These calculated values have been blurred a little, so none is exact

theta-alumina, N at the O position adjacent to the Al vacancy by approximate HSE06 (remark: N_O–v_Al(+4) may not be converged; N_O–v_Al can rearrange into a lower defect) -> transition level below conduction band (+4/+3) 5.71 eV
wurtzite AlN (P63mc), Zn on Al's site next to a vacancy of Al by approximate HSE06 (remark: Zn_Al–v_Al can rearrange into a lower defect) -> transition level below conduction band (-1/-2) 3.52 eV